Surrogate-model predictions

Calculations on S substituting for O and substitutional Mn on the Ga site on neighbouring sites in crystalline InGaZnO4, with Ga and Zn ordered in rows with ML-HSE06 (remark: shallow levels aren't counted) yield a ε(+2/+1) referenced to the valence band edge of 1.22 eV.
Calculations on S substituting for O with a vacancy on the O sublattice as its nearest neighbour in bixbyite In2O3 with surrogate HSE06 (remark: shallow levels aren't counted) yield a transition level for +4/+2 relative to the VBM of 0.95 eV.
Calculations on a complex of an O_As substitution and substitutional W on the Ga sublattice in zinc-blende GaAs (space group F-43m) with surrogate HSE06 (remark: shallow levels aren't counted) yield an energy of the 0/-1 transition above the valence band top of 1.3 eV.
Calculations on a vacancy of Ge next to interstitial vanadium (V, which isn't a vacancy) in diamond-cubic Ge (space group Fd-3m) with ML-estimated HSE06 hybrid DFT (remark: shallow levels aren't counted) yield a (-1/+1) thermodynamic transition level above the valence band edge of 0.09 eV.
Calculations on a complex of an Ag_Hf substitution and an Y atom occupying a Hf site in HfO2 (space group Pca21) with estimated HSE06 (remark: shallow levels aren't counted) yield a ε(+2/+1) above the valence band maximum of 0.36 eV.
With ML-estimated HSE06, we obtain for the B_Mg-K_i pair in rock-salt MgO (remark: shallow levels aren't counted) a transition level above valence band (+1/0) of 5.5 eV.
With estimated HSE06, we obtain for Ba at a Zr site paired with a P atom occupying an O site in monoclinic ZrO2 (remark: shallow levels aren't counted) a transition level above valence band (+3/+1) of 2.76 eV.
Calculations on the Na_Si-O_C pair in 3C-SiC with estimated HSE06 (remark: shallow levels aren't counted) yield a +1/0 level relative to the VBM of 0.43 eV.
With ML-estimated HSE06, we obtain for a Ni_i interstitial beside Ge on the Al site in α-Al2O3 (remark: shallow levels aren't counted) a location of ε(-1/-3) above the valence band edge of 7.46 eV.
Calculations on the 1NN complex of Na occupying one C site with Pd substituting for C in diamond with estimated HSE06 (remark: shallow levels aren't counted) yield an energy of the -2/-3 transition above the valence band top of 4.73 eV.
With ML-predicted HSE06, we obtain for a V_Hf vacancy next to a V_Hf vacancy in HfZrO4 (space group Pc) (an ordered alloy) (remark: shallow levels aren't counted) a transition level for -6/-8 relative to the VBM of 2.57 eV.
With estimated HSE06, we obtain for the nearest-neighbour pair of Te occupying one O site and Sr on the Si sublattice in α-quartz SiO2 (space group P3221) (remark: shallow levels aren't counted) a ε(+3/+2) referenced to the valence band edge of 1.11 eV.
Calculations on the Mg_Ge-P_O pair in α-quartz GeO2 with ML-HSE06 (remark: shallow levels aren't counted) yield a thermodynamic charge transition level (+1/-1) from the valence band of 3.63 eV.
With ML-predicted HSE06, we obtain for a complex of a single N interstitial and a single Y atom replacing Ga at nearest-neighbour separation in β-Ga2O3 (remark: shallow levels aren't counted) a transition level for 0/-1 relative to the VBM of 2.66 eV.
Calculations on a complex of a Hf_Al substitution and an Al_i interstitial in wurtzite AlN with ML-estimated HSE06 (remark: shallow levels aren't counted) yield a ε(0/-1) referenced to the valence band edge of 5.21 eV.
With ML-predicted HSE06, we obtain for the Fe_Ga-Se_N complex in wurtzite GaN (remark: shallow levels aren't counted) a +1/0 thermodynamic level (from VBM) of 1.95 eV.
Calculations on a single Be atom replacing Hf and W at a site normally held by Si on neighbouring sites in hafnon, HfSiO4 with estimated HSE06 (remark: shallow levels aren't counted) yield a ε(+2/+1) above the valence band maximum of 0.55 eV.
Calculations on Ga occupying one O site and the Re_La substitutional defect on neighbouring sites in hexagonal La2O3 with ML-predicted HSE06 (remark: shallow levels aren't counted) yield a location of ε(-1/-2) above the valence band edge of 4.23 eV.
With ML-HSE06, we obtain for the Li_Ti-H_i pair in tetragonal SrTiO3 (remark: shallow levels aren't counted) a ε(0/-2) − E_V of 1.04 eV.
With estimated HSE06, we obtain for the nearest-neighbour configuration of the Zr monovacancy and a single Se atom replacing O in zircon, ZrSiO4 (remark: shallow levels aren't counted) a -2/-4 charge-state transition energy above the VBM of 3.33 eV.
Calculations on Si occupying one B site adjacent to the Ca-on-B substitution in cubic BN with surrogate HSE06 (remark: shallow levels aren't counted) yield a location of ε(+1/0) above the valence band edge of 0.7 eV.
Calculations on Ti on the Zn site beside Sn substituting for Zn in wurtzite ZnO with surrogate HSE06 (remark: shallow levels aren't counted) yield a thermodynamic +2/+1 level above the valence band of 2.42 eV.
Calculations on the V_Se-O_i complex in zinc-blende ZnSe with estimated HSE06 (remark: shallow levels aren't counted) yield a (+2/0) level measured from the valence band maximum of 1.22 eV.
With estimated HSE06, we obtain for C at a N site beside C in place of one N atom in beta-Si3N4 (remark: shallow levels aren't counted) a -1/-2 level, VBM-referenced of 3.02 eV.
Calculations on Nb on Cu's site next to interstitial H in cuprite Cu2O with surrogate HSE06 (remark: shallow levels aren't counted) yield a transition level above valence band (+1/0) of 1.65 eV.
Calculations on Mg replacing a Ga atom next to a vacancy on the In site in CuAu-I ordered InGaAs2 (space group P-4m2) (an ordered alloy) with ML-HSE06 (remark: shallow levels aren't counted) yield a thermodynamic charge transition level (0/-2) from the valence band of 0.5 eV.
Calculations on interstitial F next to interstitial vanadium (V, which isn't a vacancy) in zinc-blende SiGe (space group F-43m) (an ordered alloy) with surrogate HSE (remark: shallow levels aren't counted) yield a (+/0) donor level above the valence band of 0.56 eV.